Predictions of a model fitted to DFT for materials that may not exist

Q: What does ML-r²SCAN+U shifted to the HSE06 gap give for Cr2La2O15Sr3Ti3 [Cmmm]?
A: The birefringence at 589 nm is 0.031.

Q: What does ML-r²SCAN shifted to the HSE06 gap give for CaO6Rb2V2 [R-3m]?
A: The birefringence at 589 nm is 0.118.

Task: estimate the ML-r²SCAN shifted to the HSE06 gap result for FrSrGaF6 [I-4].
Answer: birefringence at 589 nm 0.0053

Q: What does ML-r²SCAN+rVV10 shifted to the HSE06 gap give for CsGeBrF2 [P21/m]?
A: The birefringence at 589 nm is 0.31.

Task: estimate the ML-r²SCAN shifted to the HSE06 gap result for BrF8Tl2 [C2/m].
Answer: birefringence at 589 nm 0.48

Task: estimate the ML-r²SCAN+rVV10 shifted to the HSE06 gap result for Cs2GeP2 [Ibam].
Answer: birefringence at 589 nm 0.47

Task: estimate the ML-r²SCAN+U shifted to the HSE06 gap result for Co3FrNi11O8Sn [C2/m].
Answer: birefringence at 589 nm 0.55

Task: estimate the ML-r²SCAN shifted to the HSE06 gap result for FeGd2BeO5 [P21/c].
Answer: birefringence at 589 nm 0.061

Task: estimate the ML-r²SCAN+U shifted to the HSE06 gap result for Mn2O6Te [Pbcm].
Answer: birefringence at 589 nm 0.47

Task: estimate the ML-r²SCAN shifted to the HSE06 gap result for CdNa2S2 [I4/mmm].
Answer: birefringence at 589 nm 0.245

Task: estimate the ML-r²SCAN shifted to the HSE06 gap result for Er2Mo3O10(SeO3)2·H2O [P2_1/m].
Answer: birefringence at 589 nm 0.105

Q: What does ML-r²SCAN shifted to the HSE06 gap give for Rb2ZrSO6 [R3]?
A: The birefringence at 589 nm is 0.053.

Q: What does ML-r²SCAN shifted to the HSE06 gap give for Bi4La2O9 [C2]?
A: The birefringence at 589 nm is 0.092.

Q: What does ML-r²SCAN+U shifted to the HSE06 gap give for LaNi2O6Te [R3]?
A: The birefringence at 589 nm is 0.076.

Task: estimate the ML-r²SCAN shifted to the HSE06 gap result for TlSc(GaO3)2 [R-3].
Answer: birefringence at 589 nm 0.076

Task: estimate the ML-r²SCAN shifted to the HSE06 gap result for K2O12Se4Zn3 [C2/c].
Answer: birefringence at 589 nm 0.088